Surrogate-model predictions

Compound, Symmetry, Method, Result
RhCuSi2, Pmc2_1, ML-DFT (r2SCAN), elastic stiffness constant C12 133 GPa
RhGa2W4, P6_322, ML-DFT (r2SCAN), 450 nm reflectance 54 %
Tc4Ti4Cr, I4/mmm, ML-DFT (r2SCAN), Poisson's ratio 0.31
TaLiTeO6, P-31c, ML-r2SCAN shifted to the HSE06 gap, Abbe number Vd 32